Estimated by a model fitted to DFT

With estimated HSE06, we obtain for interstitial As atoms, q = +1 in La2O3 (P-3m1) (hexagonal) an activation energy for migration of 1.02 eV.
With ML-predicted HSE06, we obtain for Mo migration by the interstitial mechanism in GaN (P63mc) (wurtzite, charge +1) a migration energy of 1.4 eV.
With ML-predicted r2SCAN, we obtain for Co-site O with an adjacent Co vacancy in CoSi2 (fluorite-type) an energy barrier for diffusion (excluding formation) of 3.09 eV.
With ML-estimated r2SCAN, we obtain for the -1 state of Sb(i) in C (diamond-cubic) a rate-limiting migration barrier of 5.82 eV.
With surrogate HSE06, we obtain for substitutional Au on the Si sublattice diffusing with a Si vacancy with charge -2 in SiC (P63mc) (4H) a long-range migration barrier of 3.58 eV.
Calculations on interstitially diffusing Sn [+1] in AlAs (F-43m) (zinc-blende) with ML-HSE06 yield a kinetic barrier to long-range diffusion of 1.37 eV.
With ML-estimated r2SCAN, we obtain for Ta on interstitial sites in the +5 charge state in ZrO2 (P42/nmc) (tetragonal) a migration energy of 2.86 eV.
With ML-HSE06, we obtain for C migration by the interstitial mechanism in ZnO (P63mc) (wurtzite, charge -2) a rate-limiting migration barrier of 1.63 eV.
Calculations on interstitial Se atoms carrying total charge +2 in TiO2 (anatase) with ML-r2SCAN yield an activation energy for migration of 1.22 eV.
With ML-predicted r2SCAN, we obtain for Lu_Al with a neighbouring V_Al in Al (fcc) a migration enthalpy of 1.38 eV.
Calculations on Fe on interstitial sites carrying total charge +3 in LaAlO3 (R-3c) (rhombohedral) with ML-r2SCAN yield a diffusion barrier of 2.22 eV.
With ML-predicted HSE06, we obtain for the Ni interstitial in charge state +1 in SiGe (ordered zinc-blende) a hopping barrier for long-range diffusion of 0.35 eV.
Calculations on Co interstitial carrying total charge +3 in BN (zinc-blende) with ML-predicted r2SCAN yield a rate-limiting migration barrier of 3.35 eV.
Calculations on diffusing Ru interstitials with charge +2 in ZnTe (F-43m) (zinc-blende) with surrogate r2SCAN yield an activation energy for migration of 0.96 eV.
Calculations on Cd_i, q = 0 in Sc2O3 (bixbyite) with ML-estimated HSE06 yield a kinetic barrier to long-range diffusion of 0.82 eV.
Calculations on the Sr interstitial, q = +2 in α-Al2O3 with ML-predicted r2SCAN yield a long-range migration barrier of 2.85 eV.